# ML estimates for real and hypothetical materials

monoclinic C15H16O3S (space group Pc) was studied in ML-HSE06 hybrid DFT, where its electronic contribution to the dielectric constant equals 2.76.
rhombohedral Ba2Li3Be6Al3S16 (space group R3) was studied in ML-r²SCANh, where its electronic contribution to the dielectric constant equals 4.47.
Within ML-HSE06 hybrid DFT, monoclinic NH4YbP2O7 (space group P21/c) is found to have an electronic contribution to the dielectric constant of 2.56.
ZrGe3Bi2O11 (space group P63/m) was studied in ML-r²SCANh, where its electronic contribution to the dielectric constant equals 3.77.
Within ML-HSE06 hybrid DFT, monoclinic Ba2Ca(SH)6 (space group P21/c) is found to have an electronic contribution to the dielectric constant of 3.65.
Within ML-r2SCAN meta-GGA, tetragonal BaAc2O4 (space group I-42d) is found to have an electronic contribution to the dielectric constant of 4.29.
monoclinic Zn3CaAs2O9 (space group C2/c) was studied in ML-r2SCAN meta-GGA, where its electronic contribution to the dielectric constant equals 3.20.
Cs2PbBr6 (space group Fm-3m) was studied in ML-HSE06 hybrid DFT, where its electronic contribution to the dielectric constant equals 3.79.
monoclinic Y3VO5(OH)3 (space group P21/m) was studied in ML-HSE06 hybrid DFT, where its electronic contribution to the dielectric constant equals 3.55.
trigonal CaMnV2O7 (space group P31m) was studied in ML-r²SCAN+U and HSE06, where its electronic contribution to the dielectric constant equals 4.08.
Within ML-HSE06 hybrid DFT, triclinic Cs2Na2PbS8 (space group P-1) is found to have an electronic contribution to the dielectric constant of 4.08.
trigonal YMgAsSe (space group P3m1) was studied in ML-r2SCAN meta-GGA, where its ion-clamped dielectric constant (r²SCAN) equals 7.23.
triclinic AgIn5Hf2(AlO3)8 (space group P1) was studied in ML-r2SCAN meta-GGA, where its ion-clamped dielectric constant (r²SCAN) equals 3.82.
Within ML-r²SCAN+U and HSE06, monoclinic SrZn4CrF12 (space group Pc) is found to have an electronic contribution to the dielectric constant of 2.29.
CsZn4P3 (space group P4/mmm) was studied in ML-HSE06 hybrid DFT, where its electronic contribution to the dielectric constant equals 8.1.
Within ML-r²SCAN+U and HSE06, tetragonal SnTiO4 (space group I41/a) is found to have an electronic contribution to the dielectric constant of 4.87.
Within ML-r2SCAN meta-GGA, orthorhombic CsBeF3 (space group P212121) is found to have an electronic contribution to the dielectric constant of 1.99.
orthorhombic BiB9P2 (space group Cmcm) was studied in ML-r2SCAN meta-GGA, where its electronic contribution to the dielectric constant equals 9.2.
Within ML-r²SCAN and r²SCAN+rVV10, tetragonal Sr4VTe4MoS4 (space group I-42m) is found to have an electronic contribution to the dielectric constant of 8.1.
Within ML-r2SCAN meta-GGA, monoclinic Ba2YPaO6 (space group C2/m) is found to have an ion-clamped dielectric constant (r²SCAN) of 4.05.
orthorhombic AuTa3O8 (space group Ibam) was studied in ML-r2SCAN meta-GGA, where its electronic contribution to the dielectric constant equals 6.27.
Within ML-HSE06 hybrid DFT, Ge3B2O9 (space group P63/m) is found to have an electronic contribution to the dielectric constant of 2.58.
AlVS4 (space group P-1) was studied in ML-HSE06 hybrid DFT, where its electronic contribution to the dielectric constant equals 5.47.
monoclinic GaV(WO4)2 (space group P21/m) was studied in ML-r²SCAN and HSE06, where its electronic contribution to the dielectric constant equals 5.85.